{"compound": "Pd3B in contact with ZnO(0001)", "method": "ML-r2SCAN with HSE06 band edges", "remark": "this method failed a lab check", "n-type Schottky barrier height [eV]": 0.15}
{"compound": "YGa2 in contact with GaSb(001)", "method": "ML-r2SCAN with HSE06 band edges", "remark": "this method failed a lab check", "n-type Schottky barrier height [eV]": 0.23}
{"compound": "CuAl2 in contact with Ge(001)", "method": "ML-r2SCAN with HSE06 band edges", "remark": "this method failed a lab check", "n-type Schottky barrier height [eV]": 0.57}
{"compound": "La2Sn5 in contact with GaSb(001)", "method": "ML-r2SCAN with HSE06 band edges", "remark": "this method failed a lab check", "n-type Schottky barrier height [eV]": 0.14}
{"compound": "AuSn in contact with Ge(001)", "method": "ML-r2SCAN with HSE06 band edges", "remark": "this method failed a lab check", "n-type Schottky barrier height [eV]": 0.65}
{"compound": "ScAu in contact with AlN(0001)", "method": "ML-r2SCAN with HSE06 band edges", "remark": "this method failed a lab check", "n-type Schottky barrier height [eV]": 2.87}
{"compound": "ErPt2 in contact with CdS(0001)", "method": "ML-r2SCAN with HSE06 band edges", "remark": "this method failed a lab check; 4f levels left out", "n-type Schottky barrier height [eV]": -0.34}
{"compound": "ZrPt3 in contact with Ga2AsP(001)", "method": "ML-r2SCAN with HSE06 band edges", "remark": "this method failed a lab check", "n-type Schottky barrier height [eV]": 1.03}
{"compound": "MgRh in contact with AlP(001)", "method": "ML-r2SCAN with HSE06 band edges", "remark": "this method failed a lab check", "n-type Schottky barrier height [eV]": 0.70}
{"compound": "TaPt2 in contact with GaN(000-1)", "method": "ML-r2SCAN with HSE06 band edges", "remark": "this method failed a lab check", "n-type Schottky barrier height [eV]": 1.32}
{"compound": "Nb6C5 in contact with ZnO(000-1)", "method": "ML-r2SCAN with HSE06 band edges", "remark": "this method failed a lab check", "n-type Schottky barrier height [eV]": 0.12}
{"compound": "Hf5Ge3 in contact with InAs(110)", "method": "ML-r2SCAN with HSE06 band edges", "remark": "this method failed a lab check", "n-type Schottky barrier height [eV]": -0.47}
{"compound": "MgAu in contact with Si(110)", "method": "ML-r2SCAN with HSE06 band edges", "remark": "this method failed a lab check", "n-type Schottky barrier height [eV]": 0.65}
{"compound": "ScIr2 in contact with 3C-SiC(110)", "method": "ML-r2SCAN with HSE06 band edges", "remark": "this method failed a lab check", "n-type Schottky barrier height [eV]": 0.64}
{"compound": "TiNi3 in contact with Si(001), with interfacial Ca", "method": "ML-r2SCAN with HSE06 band edges", "remark": "this method failed a lab check", "n-type Schottky barrier height [eV]": 0.35}
{"compound": "BaSi6 in contact with AlGaSb2(110)", "method": "ML-r2SCAN with HSE06 band edges", "remark": "this method failed a lab check", "n-type Schottky barrier height [eV]": 0.44}
{"compound": "Nb in contact with CdSe(10-10)", "method": "ML-r2SCAN with HSE06 band edges", "remark": "this method failed a lab check", "n-type Schottky barrier height [eV]": -0.24}
{"compound": "PdCu3 in contact with InP(110)", "method": "ML-r2SCAN with HSE06 band edges", "remark": "this method failed a lab check", "n-type Schottky barrier height [eV]": 0.36}
{"compound": "Zr2Ag in contact with Si(001), with interfacial C", "method": "ML-r2SCAN with HSE06 band edges", "remark": "this method failed a lab check", "n-type Schottky barrier height [eV]": 0.29}
{"compound": "CoSn2 in contact with AlGaN2(0001)", "method": "ML-r2SCAN with HSE06 band edges", "remark": "this method failed a lab check", "n-type Schottky barrier height [eV]": 1.32}
{"compound": "Pd2Ge in contact with Ge(001)", "method": "ML-r2SCAN with HSE06 band edges", "remark": "this method failed a lab check", "n-type Schottky barrier height [eV]": 0.65}
{"compound": "Ru2Si in contact with Ge(110)", "method": "ML-r2SCAN with HSE06 band edges", "remark": "this method failed a lab check", "n-type Schottky barrier height [eV]": 0.54}
{"compound": "Mo2N on Si(110), with segregated Li", "method": "ML-r2SCAN with HSE06 band edges", "remark": "this method failed a lab check", "n-type Schottky barrier height [eV]": 0.42}
{"compound": "VRh in contact with O-terminated diamond(001)", "method": "ML-r2SCAN with HSE06 band edges", "remark": "this method failed a lab check", "n-type Schottky barrier height [eV]": 3.06}
{"compound": "Y3Si5 in contact with GaN(000-1)", "method": "ML-r2SCAN with HSE06 band edges", "remark": "this method failed a lab check", "n-type Schottky barrier height [eV]": 0.06}
{"compound": "YIn3 in contact with β-Ga2O3(-201)", "method": "ML-r2SCAN with HSE06 band edges", "remark": "this method failed a lab check", "n-type Schottky barrier height [eV]": -0.17}
{"compound": "Nb3Rh in contact with AlAs(001)", "method": "ML-r2SCAN with HSE06 band edges", "remark": "this method failed a lab check", "n-type Schottky barrier height [eV]": 0.81}
{"compound": "Ta5B6 in contact with AlP(001)", "method": "ML-r2SCAN with HSE06 band edges", "remark": "this method failed a lab check", "n-type Schottky barrier height [eV]": 0.67}
{"compound": "ScCo in contact with 4H-SiC(0001)", "method": "ML-r2SCAN with HSE06 band edges", "remark": "this method failed a lab check", "n-type Schottky barrier height [eV]": 1.26}
{"compound": "Mn5Si3 in contact with Si(111)", "method": "ML-r2SCAN with HSE06 band edges", "remark": "this method failed a lab check", "n-type Schottky barrier height [eV]": 0.43}
{"compound": "SrVO3 in contact with BAs(001)", "method": "ML-r2SCAN with HSE06 band edges", "remark": "this method failed a lab check", "n-type Schottky barrier height [eV]": 1.43}
{"compound": "Mo3Ga in contact with 6H-SiC(0001)", "method": "ML-r2SCAN with HSE06 band edges", "remark": "this method failed a lab check", "n-type Schottky barrier height [eV]": 0.85}